Estimates only: a machine-learned model predicted what each named method would give, and no value below is a calculation or measurement. Some random noise has been added.

For the segregation energy (minimum dopant energy over interface sites minus its energy within the semiconductor) for a single W interstitial placed at the Zr5Ge3-on-Si(111) interface (remark: an idealized interface), the estimated r2SCAN value is -3.51 eV.
Note that the estimated r2SCAN segregation energy (dopant energy at the best interface site minus that inside the semiconductor) for substitutional As on the Ge site at an interface site in the Ta/Ge(001) stack (remark: an idealized interface) is -1.4 eV.
When an extra Pd atom between lattice sites located at the Si(111)/MoNi4 boundary (remark: an idealized interface) is treated with estimated r2SCAN, the bulk-to-interface transfer energy (dopant energy at the best interface site minus that in the semiconductor) is -1.6 eV.
Within the estimated r2SCAN approximation, the interface segregation energy for a single Ga atom replacing Si at the interface that Si(001) forms with amorphous Y0.6B0.4O1.5 (remark: an idealized interface; a learned potential made the glass) takes the value about 0.3 eV.
Evaluating the interfacial dopant segregation energy for the Bi-on-Si substitution in the interfacial region of AuAl2/Si(001) (remark: an idealized interface) with estimated r2SCAN gives -1.9 eV.
Using estimated r2SCAN, we find that the interfacial segregation energy (energy at the preferred interface site, taking the semiconductor interior as zero) for the Pd_i defect at the buried interface of ErSi-covered SiGe(001) (remark: an idealized interface) is -2.20 eV.
[estimated r2SCAN] The segregation energy for the Co_i defect at the Si(110) face beneath a layer of YZn (relaxed from COD 1541248) (remark: an idealized interface) is about -2.3 eV.
Applied to one Ga atom in place of a host Si atom at the interface between HfSn and Si(001) (remark: an idealized interface), estimated r2SCAN gives the segregation energy (best interface site versus semiconductor bulk, negative values favour pile-up) as -1.1 eV.
Going by estimated r2SCAN, the segregation energy for the B_i defect at the buried interface of YIn-covered Ge(110) (remark: an idealized interface) should be -3.05 eV.
